Surrogate-model predictions

Task: estimate the ML-estimated r²SCAN+rVV10 result for FePt(101)/Ir(110).
Answer: ideal work of separation (W_sep) 4.3 J/m^2

Task: estimate the ML-estimated r²SCAN+rVV10 result for Ag(111)/AgGaTe2(101) (remark: this method failed a lab check: work of separation).
Answer: ideal work of separation (W_sep) 1 J/m^2